formula & space group & theory & DOS(E$_{F}$) [per eV per atom] \\
\hline
Co$_{3}$MgAl$_{2}$ & P4/mmm & ML-r2SCAN & 0.309 \\
SrIrPdAl$_{2}$ & P4/nmm & ML-r2SCAN & 0.449 \\
HfTi$_{5}$Sb$_{2}$ & I4/mmm & ML-r2SCAN & 0.84 \\
Y$_{6}$Sb$_{2}$P$_{3}$S$_{5}$ & P$\bar{4}$m2 & ML-r²SCAN+rVV10 & 0.123 \\
Y3Mg2Ir2PtZn & Amm2 & ML-r2SCAN & 0.563 \\
Zr$_{3}$Ni$_{2}$In$_{3}$ & P$\bar{6}$2m & ML-r2SCAN & 0.623 \\
Hf$_{6}$S$_{5}$O & C2/m & ML-r2SCAN & 0.306 \\
TiMo5Co6 & Immm & ML-r2SCAN & 0.571 \\
Sc$_{6}$Se$_{5}$ & C2/m & ML-r²SCAN+rVV10 & 0.554 \\
Hf$_{2}$CrZn & P4/mmm & ML-r2SCAN & 0.73 \\
La$_{2}$CoIrN & P4/mmm & ML-r2SCAN & 0.342 \\
YScPt$_{2}$ & P4/mmm & ML-r2SCAN & 0.543 \\